Approximate values: calculated results with some random noise added.

The approximate r2SCAN with HSE06 band edges value of the n-type barrier height for a Ti2AlC/GaN(000-1) Schottky junction (remark: this method failed its lab check) is about 0.49 eV.
Property: n-type barrier height; system: β-Zr2N2S(0001) covered by cubic La(111) (remark: this method failed a lab check: a barrier's change between two metals on one substrate); approximate r2SCAN+rVV10 with HSE06 band edges value: about -0.30 eV.
What does approximate r2SCAN with HSE06 band edges give for the n-type barrier height of Pd on CdS(0001) (remark: this method failed a lab check: a barrier's change between two contacts on one III–V crystal; this method failed a lab check: a barrier's change between two nitrides or other such compounds on Si or Ge)? about -0.1 eV.
Note on cubic Li3Sb(111) covered by hexagonal Hf(0001) (remark: this method failed a lab check: a barrier's change between two metals on one substrate): n-type barrier height with approximate r2SCAN+rVV10 with HSE06 band edges is -0.8 eV.
Going by approximate r2SCAN+rVV10 with HSE06 band edges, the n-type barrier height for the In(101)/orthorhombic perovskite-structured NaTaO3(001) interface should be 0.21 eV.
With the approximate r2SCAN with HSE06 band edges functional, the n-type barrier height for a TiB2/GaN(000-1) Schottky junction (remark: this method failed its lab check) works out to 0.10 eV.
At the approximate r2SCAN with HSE06 band edges level, the n-type barrier height for a Zr2Ni/GaAs(100) Schottky junction (remark: this method failed its lab check) is about 0.79 eV.
